{"formula": "amorphous Ge61Sn33Ga6 oxide", "xc": "ML-r²SCAN+rVV10", "remark": "a learned potential made the glass", "formation energy [eV/atom]": -1.69}